Crystal & Space group & Theory & Interband part of Im ε(ω) at a photon energy of 1.5 eV \\
\hline
Y$_5$Pb$_3$ & P6$_3$/mcm & ML-r²SCAN & 20.2 \\
Rh$_2$VGa & P4/mmm & ML-r²SCAN & 34.1 \\
Sr$_2$BiSb & R$\bar{3}$m & ML-r2SCAN+rVV10 & 5.16 \\
SnGeSb$_2$ & Pmm2 & ML-r²SCAN & 46.8 \\
Y$_2$InSn & P2$_1$/m & ML-r²SCAN & 12.0 \\
Ca$_2$PTe & P6$_3$/mmc & ML-r²SCAN & 1.18 \\
Ba4Sc4Te9 & I4/mmm & ML-r2SCAN+rVV10 & 1.66 \\
MgIr$_4$Pd$_2$Pt & P3m1 & ML-r²SCAN & 36.6 \\